Estimates from a network trained on simulations for materials that may not exist

Within ML-r²SCAN+rVV10, C12H16Cu3N16O2 (C2/m) is found to have an effective mass of holes of 9.2 m0.
Ag3N2GaSe6 (No. 5) was studied in ML-r2SCAN, where its effective mass of holes equals 0.92 m0.
RbKGeOS2 (C2/m) was studied in ML-r²SCAN+rVV10, where its effective mass of holes equals 3.20 m0.
Y8Hf8Ta7SbO48 (P21/c) was studied in ML-r2SCAN, where its effective mass of holes equals 5.3 m0.
InCd2AgS4 (No. 82) was studied in ML-r²SCAN+rVV10, where its effective mass of holes equals 0.98 m0.
IrReGeSi2 (No. 60) was studied in ML-r2SCAN, where its effective mass of holes equals 0.44 m0.
RhSr2TeO6 (No. 12) was studied in ML-r2SCAN, where its effective mass of holes equals 4.2 m0.
suzukiite (VBaSi2O7) was studied in ML-r²SCAN+U, where its effective mass of holes equals 24.1 m0.
Within ML-r2SCAN, Sn2ZnY6S14 (No. 143) is found to have an effective mass of holes of 2.07 m0.
SnB2O4 (No. 3) was studied in ML-r²SCAN+U, where its effective mass of holes equals 1.70 m0.
Within ML-r²SCAN+U, MgTe4NiO12 (P1) is found to have an effective mass of holes of 4.5 m0.
Within ML-r2SCAN, Li3GaF6 (Pna21) is found to have an effective mass of holes of 15.9 m0.